{"compound": "MgS0.25Te0.75/CdSe0.9375Te0.0625 on Zn0.1875Cd0.8125Te(001)", "method": "ML-HSE06 + spin-orbit coupling", "remark": "this method failed a lab check", "valence band step from the second layer to the first layer [eV]": -0.11}